| formula | space group | functional | G-modulus [GPa] |
|---|---|---|---|
| YSc₂SnIr₂Pt₂ | P4mm | ML-DFT-r2SCAN | 48.5 |
| NbMo2Ac2S4 | R3m | ML-r2SCAN+rVV10 | 51 |
| cobalt tin germanide (CoSnGe) | Cmce | ML-DFT-r2SCAN | 62 |
| Hf₆Al₅In₂ intermetallic | I4/mmm | ML-DFT-r2SCAN | 67 |